Estimated by a model fitted to DFT

Task: estimate the surrogate HSE06 hybrid DFT result for the vacancy–Cl complex (V_C–Cl_i) in 3C-silicon carbide in F-43m, no. 216 (remark: shallow levels aren't counted).
Answer: E(3+/2+) - E_VBM 0.58 eV

Q: What does ML-predicted HSE06 hybrid DFT give for Be incorporated on the Ga sublattice neighboring vanadium at an interstitial site in beta-gallium(III) oxide (remark: shallow levels aren't counted)?
A: The E_CBM - E(2+/+) is 1.55 eV.

Q: What does ML-estimated HSE06 hybrid DFT give for Ta on Si's site next to a vacancy of N in beta-Si3N4 in P63/m (remark: shallow levels aren't counted)?
A: The E(-/2-) - E_VBM is 4.45 eV.

Task: estimate the estimated HSE06 hybrid DFT result for the Sc–Mn complex (Sc_Ga–Mn_i) in wurtzite gallium(III) nitride (remark: shallow levels aren't counted).
Answer: E(2+/+) - E_VBM 1.63 eV

Q: What does ML-predicted HSE06 hybrid DFT give for the Sr–vacancy complex (Sr_Ga–V_Sb) in cubic gallium antimonide?
A: The binding energy (positive = bound) for Sr_Ga⁻ + V_Sb⁻ → (Sr_Ga–V_Sb)²⁻ is 0.78 eV.

Task: estimate the ML-r2SCAN meta-GGA result for Sr migration by the interstitial mechanism in ZrO2 in P21/c (monoclinic, charge +2).
Answer: migration barrier 2.21 eV

Q: What does surrogate HSE06 hybrid DFT give for the N–Si complex (N_O–Si_O) in bixbyite indium(III) oxide?
A: The binding energy (positive = bound) for N_O⁻ + Si_O⁴⁺ → (N_O–Si_O)³⁺ is 3.44 eV.

Q: What does ML-HSE06 hybrid DFT give for Y on Al's site next to interstitial C in alpha-Al2O3 in R-3c?
A: The binding energy (positive = bound) for Y_Al⁰ + C_i²⁻ → (Y_Al–C_i)²⁻ is 0.72 eV.

Task: estimate the ML-HSE06 hybrid DFT result for W diffusing interstitially in cubic GaP (gallium(III) phosphide) in F-43m, no. 216 (zinc-blende, q=0).
Answer: migration barrier 1.45 eV

Q: What does surrogate HSE06 hybrid DFT give for Ga on As's site next to Hf on B's site in cubic BAs in F-43m?
A: The binding energy (positive = bound) for Fermi energy at the valence band edge is 0.53 eV.

Q: What does ML-estimated HSE06 hybrid DFT give for the Hf–vacancy complex (Hf_B–V_N) in hexagonal boron nitride?
A: The binding energy (positive = bound) for neutral defects is 4.89 eV.

Task: estimate the ML-estimated r2SCAN meta-GGA result for Pd diffusing interstitially in tetragonal SnO2 (stannic oxide) in P42/mnm, no. 136 (rutile, q=+1).
Answer: migration barrier 0.37 eV

Q: What does ML-HSE06 hybrid DFT give for the Al–Mg complex (Al_Ge–Mg_Ge) in rutile germania in P42/mnm, no. 136?
A: The binding energy (positive = bound) for Al_Ge⁰ + Mg_Ge⁰ → (Al_Ge–Mg_Ge)⁰ is 0.83 eV.

Q: What does ML-predicted HSE06 hybrid DFT give for the Cd–vacancy complex (Cd_Mg–V_Mg) in rock salt magnesia?
A: The binding energy (positive = bound) for neutral defects is 1.36 eV.

Q: What does ML-predicted HSE06 hybrid DFT give for the Hf–vacancy complex (Hf_Cu–V_O) in cuprite (copper(I) oxide) (remark: shallow levels aren't counted)?
A: The E(+/0) - E_VBM is 1.46 eV.

Task: estimate the estimated r2SCAN meta-GGA result for S migration by the interstitial mechanism in AlN in P63mc (wurtzite, charge +2).
Answer: migration barrier 1.68 eV